Estimates, from a fitted model

Columns: ML-estimated band-gap energy [electronvolts]; ML-estimated volume per atom [Å³]; ML-estimated bulk modulus B [GPa]; ML-estimated formation enthalpy [eV/atom]; ML-estimated thermal conductivity [W/(m K)]
FePrSi2S6, 1.57 20.7 53 -1.22 1.24
Ba2AlSbS5, 2.66 26.9 37.5 -1.58 0.80
Ag2ZrF2(SO3)2, 3.53 14.17 37.2 -1.82 0.85
AgTbS4, 2.03 21.1 62 -1.04 1.23
Br3CsGe0.89Sn0.11, 2.36 36.2 14.1 -1.29 0.425
Na11Si19, 1.02 22.0 37.6 -0.04 3.28
Cs2RbEuCl6, 3.10 36.7 16.0 -2.38 0.92
K2SrSnS4, 3.19 27.3 24.1 -1.43 1.27